Values estimated by a neural network for materials that may not exist (not calculations):

In2FeCoGe4 (Amm2) was studied in ML-DFT-r2SCAN, where its electronic density of states at the Fermi level N(EF) equals 0.346 per eV per atom.
Na3ScO3 (P21/c) was studied in ML-DFT-r2SCAN, where its Poisson's ratio ν equals 0.298.